Crystal	Space group	System	Functional	Median MFP of heat-carrying phonons [nm]
Cu<sub>2</sub>Al<sub>6</sub>O<sub>5</sub>(LaO<sub>3</sub>)<sub>4</sub>	Cm, monoclinic	at T = 300 K	ML-r2SCAN	8.6
Ba<sub>2</sub>VN<sub>3</sub>	P-31m, trigonal	at T = 300 K	ML-r2SCAN	8.3
Zn<sub>8</sub>H<sub>4</sub>CdN<sub>4</sub>NiS<sub>4</sub>	P4<sub>2</sub>/mmc, tetragonal	at T = 300 K	ML-r2SCAN+rVV10	26.8
SrCa<sub>3</sub>I<sub>2</sub>N<sub>2</sub>	Pc, monoclinic	at T = 300 K	ML-r2SCAN+rVV10	18.2
CaInAsS	R3m, rhombohedral	at T = 300 K	ML-r2SCAN+rVV10	30.7
ScTa<sub>7</sub>O<sub>19</sub>	P-6c2, hexagonal	at T = 300 K	ML-r2SCAN	6.2
lanthanum orthoarsenate (LaAsO<sub>4</sub>)	P4<sub>2</sub>/nmc, tetragonal	at T = 300 K	ML-r2SCAN	30.2
LiCaZnPS<sub>6</sub>	P-1, triclinic	at T = 300 K	ML-r2SCAN	13.4
KSn<sub>2</sub>AsSe<sub>3</sub>O<sub>5</sub>	Pbam, orthorhombic	at T = 300 K	ML-r2SCAN+rVV10	5.5
Ba3Li4ZrSeO10	Cmcm	at 300 K	ML-r2SCAN	16.4
lithium titanium oxyphosphate (LiTiO(PO<sub>4</sub>))	Pnma, orthorhombic	at T = 300 K	ML-r2SCAN	10.9
Ca<sub>8</sub>AuAs<sub>5</sub>	I-4, tetragonal	at T = 300 K	ML-r2SCAN+rVV10	16.6
LuSc<sub>5</sub>WN<sub>8</sub>	Immm, orthorhombic	at T = 300 K	ML-r2SCAN	65
Ba4Dy2CoSeO7	P2/c, no. 13	at 300 K	ML-r2SCAN	13.4
SnCl4	I4/mmm	at 300 K	ML-r2SCAN+rVV10	8.2
Al2NiTeO6	P-1	at 300 K	ML-r2SCAN+U	68
Hg5SeS4	I-4m2	at 300 K	ML-r2SCAN	3.12
Cu<sub>3</sub>Al<sub>4</sub>SbSe<sub>6</sub>	Cm, monoclinic	at T = 300 K	ML-r2SCAN+rVV10	127
Cs<sub>2</sub>ZnZr<sub>2</sub>F<sub>12</sub>·6H<sub>2</sub>O	P2<sub>1</sub>/c, monoclinic	at T = 300 K	ML-r2SCAN	6.9
Ni7O8	C2/m	at 300 K	ML-r2SCAN	47
SrMg(AsO<sub>4</sub>)F	C2/c, monoclinic	at T = 300 K	ML-r2SCAN	4.1
LaBa2BAs2O10	P21/m	at 300 K	ML-r2SCAN+U	9.3
K<sub>2</sub>Be<sub>2</sub>SnF<sub>8</sub>	R-3m, rhombohedral	at T = 300 K	ML-r2SCAN	1.73
AgMgPS<sub>4</sub>	I-4, tetragonal	at T = 300 K	ML-r2SCAN	31.5